# Estimates from a network trained on simulations (not calculations)

[ML-r2SCAN] Ho3AlC3 (P3m1): energy of formation = -0.4 eV/atom